Crystal, Space group, System, Theory, Remark, Result
amorphous Al0.62Si0.38O0.776N0.61, -, -, ML-r2SCAN meta-GGA, a learned potential made the glass, zero-frequency dielectric constant 8.6
MnTl2GeTe2Se4, "R-3m, no. 166", -, ML-HSE06 hybrid DFT, -, predicted band-gap energy 0.00 eV
MgZn3Ga2As2O12, "P-1, no. 2", -, ML-HSE06 hybrid DFT, -, predicted band-gap energy 3.88 eV
NiCl2, P42/mnm, -, ML-r2SCAN meta-GGA, -, optical dielectric constant 3.95
Sr3Si2P4, C2/c, -, ML-r²SCAN+rVV10, -, bulk modulus K 56 GPa
Ni5Ge3, "C2/c, no. 15", "Ge–Ni antisite pair, charge: 0", ML-r2SCAN meta-GGA, -, total energy change on exchanging the positions of two nearby atoms 1.85 eV
Sr4Cu24AgSbPt3, "R3m, no. 160", -, ML-r2SCAN meta-GGA, -, predicted band-gap energy 0.00 eV
Rb4AlSbCl12, "P4/mmm, no. 123", -, ML-r²SCAN+U+rVV10, -, electron band mass 1.03 m0
"In0.1875Ga0.8125Sb–In0.1875Al0.8125As0.3125Sb0.6875 heterointerface, (001) orientation, at the in-plane lattice constant of AlP0.0625Sb0.9375", -, -, ML-HSE06+SOC, this method failed a lab check, CBO (In0.1875Al0.8125As0.3125Sb0.6875 relative to In0.1875Ga0.8125Sb) 0.49 eV
Au3MnSc2Se6, C2/m, -, ML-r2SCAN meta-GGA, -, E_f -0.93 eV/atom
TiAl(101)/ZnF2(100) interface, -, -, ML-r²SCAN+rVV10, this method failed a lab check, separation work 1.81 J m⁻²
Ba6Th3ZrTi2Zn6, P-4m2, -, ML-r2SCAN meta-GGA, -, bulk modulus K 28.7 GPa